- manganese bismuth telluride Mn₂BiTe (I4/mmm): ML-r²SCAN energy of the lowest plasmon mode 14.9 eV
- Nb2V5Mo4 (P-1): ML-r²SCAN width of the largest phonon bandgap 0 cm⁻¹
- palladium rhodium sulfide PdRh₅S₈ (F4̄3m): ML-r²SCAN bulk-to-shear modulus ratio 5.11
- Hf₄Ti₄Fe₄AgRu₃ (P4̄m2): ML-r²SCAN volume dependence of the magnetic moment, ∂ln m/∂ln V 4.55